# Surrogate-model predictions for real and hypothetical materials (not calculations)

| formula | space group | case | theory | remark | result |
|---|---|---|---|---|---|
| NiWIr<sub>2</sub> | P-62m | - | ML-DFT-r2SCAN | - | maximum local magnetic moment 0.351 μB |
| V<sub>2</sub>O<sub>5</sub> (vanadium(V) oxide) | Cmcm | - | ML-r2SCAN+U | - | maximum local magnetic moment 0.75 μB |
| Sr3Tl2PtBr10 | P-43m | - | ML-r2SCAN+rVV10 | - | formation enthalpy with spin-orbit coupling -1.56 eV atom⁻¹ |
| Be<sub>3</sub>CoCl<sub>8</sub> | R-3m | - | ML-r2SCAN+U+rVV10 shifted to the HSE06 gap | - | birefringence Δn at long wavelengths 0.053 |
| TlBeBiCl<sub>6</sub> | P3 | - | ML-r2SCAN+rVV10 shifted to the HSE06 gap | - | birefringence value (Δn) at λ = 589 nm 0.037 |
| ScTaC2 | R-3m | neutral C vacancy | ML-DFT-r2SCAN | - | change in net magnetic moment per vacancy 0.002 μB |
| Cu<sub>2</sub>MgSnTe<sub>4</sub> | I-4 | (001) surface, from the bulk band edges | ML-DFT-HSE06 | - | electron affinity 4.55 eV |
| SrHo2S4 | Pnma | - | ML-DFT-r2SCAN | - | lattice vibrational free energy at 200 K 9.6 meV/atom |
| interface between Ir(111) and LiYF<sub>4</sub>(112) (scheelite structure) | - | - | ML-r2SCAN+rVV10 | this method failed a lab check | min(W<sub>sep</sub>, 2γ_metal) 0.54 J/m^2 |
| C<sub>14</sub>H<sub>20</sub>F<sub>2</sub>N<sub>2</sub>Na<sub>2</sub>O<sub>7</sub>S<sub>2</sub> | C2 | - | ML-r2SCAN+rVV10 | - | splitting between the lowest and second-lowest conduction bands 0.07 eV |
| film of YZn(110) on LaZn<sub>5</sub>(11-21) | - | - | ML-r2SCAN+rVV10 | - | work function of YZn minus that of LaZn<sub>5</sub> -0.35 eV |
| Ba<sub>4</sub>Ge<sub>4</sub>Te<sub>4</sub>O<sub>19</sub> | P2<sub>1</sub> | - | ML-DFT-r2SCAN | - | mean sound velocity v<sub>m</sub> 2.50 km s⁻¹ |